Surrogate-model predictions for materials that may not exist (not calculations).

[ML-r2SCAN+rVV10] ThTlBr₂NCl₂ (P-1): hole eff. mass = 1.73 m_e
[ML-r2SCAN] Hf₃Mn₁₂Nb₃₄Si₁₂ (hafnium manganese niobium silicide) (P321), (11-21) slab: surface formation energy = 2.42 J/m^2
[ML-r2SCAN] Y₂HfZr₃B₆ (yttrium hafnium zirconium boride) (P4/mmm): ΔEf = -0.64 eV per atom
[ML-r2SCAN] solid solution of tin in tungsten at a temperature of 750 K: grain boundary segregation free energy = -1.53 eV
[ML-r2SCAN+rVV10] tetragonal CoGa₃(001)/GaSe(0001) (P6₃/mmc) (remark: this method failed a lab check): work of separation per unit area = 0.47 J/m^2
[ML-HSE06] cadmium(II) bromide (CdBr₂) (I4/mmm): predicted electronic band gap = 3.58 eV
[ML-r2SCAN] LaPt3B2 (P6/mmm): αV/3 at 300 K = 11.4 ppm/K
[ML-r2SCAN+U+rVV10] La4Zn3O9 (Cc): G-modulus = 46.6 GPa